Source of all values: a machine-learned model estimating the named method's output, not calculations or measurements. Some random noise has been added.

Note that the surrogate HSE pair binding energy (neutral pair from neutral constituents, > 0 is attractive) for Sn-site Ta neighboring the O self-interstitial in α-stannous oxide (P4/nmm) is about 2.6 eV.
What does surrogate HSE give for the total binding energy (energy released on assembling the neutral cluster from isolated neutral defects) of a vacant site bordered by one Zn and three C in substitutional positions in Si-I? 3.17 eV.
Estimated solute segregation energy (energy with the dopant at its preferred interface site less that with it in the semiconductor) for the Mo_i defect at the boundary between SiGe(110) and a film of PtSi (remark: an idealized interface) (surrogate r²SCAN): about -1.55 eV.
The surrogate HSE binding energy (neutral pair relative to its separate neutral parts, positive if bound) for the 1NN complex of Mo on the W sublattice with a single W adatom in 1L-WSe2 is 0.6 eV.
Using surrogate HSE, we find that the binding energy (positive if they attract) (between neutral defects) for a Br–Ni defect pair (Br_Si–Ni_i) in silicon (Si) is 1.14 eV.
What does surrogate HSE give for the association energy for neutral pair from neutral constituents (energy cost of separating the pair) of substitutional Hf complexed with a Hf interstitial defect in elemental silicon-I? 1.3 eV.
Surrogate r²SCAN+rVV10 predicts the separation energy per unit area (after relaxation, impurity kept on the side that minimizes the energy) for WO3(010) coated with Re(0001), with O at a dose of 4.5e14 cm^-2 at the boundary (remark: this method failed a lab check: a work of adhesion's change between two substrates) to be 0.9 J m-2.
As for RuAl(110) on YB2(10-11) with 6.3 atoms/nm² of F where the two meet (remark: this method has passed no lab check, and failed one on pairs that react), the relaxed separation energy per unit area with surrogate r²SCAN+rVV10 comes out at about 1.0 J m-2.
In this work, the relaxed separation work (lower of the values for leaving the impurity on the film or on the substrate) for a layer of Sr(001) on a substrate of BaO-ended BaZrO3(001) with H at an areal density of 6.4 nm^-2 sandwiched between them (remark: not checked against measurements) at the surrogate r²SCAN level is about 0.83 J m-2.
For a system consisting of a substitutional As atom at the interface of SiGe(110) with an overlayer of V3Ge (remark: an idealized interface), the surrogate r²SCAN dopant segregation energy (positive if the dopant prefers the semiconductor interior to every interface site) is -1.2 eV.
